The numbers that follow are not calculations or measurements: all are machine-learned estimates of what the specified method would give. Some random noise has been added.

Next is Cu(111) on RuO2(100) (rutile structure) with 3.6 S atoms per square nanometre trapped beneath the film (remark: this method has passed no lab check, and failed one on pairs that react), where surrogate r2SCAN+rVV10 puts the work of separation (relaxed, with the impurity staying on whichever surface gives the lower energy) at 1.13 J/m².
Using surrogate r2SCAN meta-GGA, we find that the work of separation after relaxation for the Rh(111)/TiSi(110) (FeB structure) interface with B at 1/2 monolayer coverage (remark: not checked against measurements) is about 3.4 J/m².
Evaluating the work of separation (relaxed separated slabs minus the joined interface, per unit area, with the impurity on its preferred side) for the NiAl(110)/LiAlO2(100) (γ-LiAlO2 structure) interface with 6.2e14 atoms/cm² of Al (remark: this method failed a lab check: a work of adhesion's change between two substrates) with surrogate r2SCAN+rVV10 gives 0.9 J/m².
The table lists the surrogate r2SCAN meta-GGA work of separation for an interface holding 1.2e15 atoms/cm² of C between CuAu(101) and TaB(111) (CrB structure) (remark: not checked against measurements) as 0.8 J/m².
In the surrogate r2SCAN+rVV10 description of the interface between Al(001) and ReB2(10-10) (rhenium diboride structure) containing 4.6e14 atoms/cm² of Mg (remark: this method has passed no lab check, and failed one on pairs that react), the work of separation (relaxed, with the impurity staying on whichever surface gives the lower energy) is about 2.5 J/m².
The work of separation (relaxed, with the impurity staying on whichever surface gives the lower energy) for Pd(111) on Si2N2O(110) (sinoite structure) with O at 0.67 monolayer coverage where the two meet (remark: not checked against measurements), according to surrogate r2SCAN meta-GGA, is 1.5 J/m².
The surrogate r2SCAN meta-GGA prediction for the relaxed separation work of W(110) bonded to Sr-terminated SrVO3(001) (cubic perovskite structure) with 2.3e14 Zr atoms per square centimetre in between (remark: not checked against measurements) is 0.8 J/m².
The surrogate r2SCAN meta-GGA work of separation for TiN(001) in contact with LaAlO3(11-20) (rhombohedral perovskite structure) across an interface containing B at a dose of 2.5e14 cm^-2 (remark: not checked against measurements) is 1.0 J/m².
For the interface between Ni(001) and Y2SiO5(001) (X2 oxyorthosilicate structure) containing 6.2e14 H atoms per square centimetre (remark: not checked against measurements), surrogate r2SCAN meta-GGA gives the relaxed work of separation (cost per unit area of detaching the film, with the impurity on the more favourable face) as 0.8 J/m².
Evaluating the work of adhesion (energy per area to part the interface into relaxed surfaces, leaving the impurity where the energy is lower) for TiN(001) in contact with Mo-terminated Mo3Si(110) (A15 structure) across an interface containing N at a coverage of 1/3 ML (remark: this method has passed no lab check, and failed one on pairs that react) with surrogate r2SCAN+rVV10 gives 2.0 J/m².
For Rh(001) on LaAlO3(10-10) (rhombohedral perovskite structure) with 7.1 atoms/nm² of B where the two meet (remark: not checked against measurements), the relaxed work of separation (impurity left on the energetically preferred surface) at the surrogate r2SCAN meta-GGA level of theory is 1.15 J/m².
The surrogate r2SCAN meta-GGA relaxed separation energy per unit area for the Cu(111)/ZrC(001) (rock salt structure) interface after the addition of N at an areal density of 13.6 nm^-2 (remark: not checked against measurements) is 0.8 J/m².
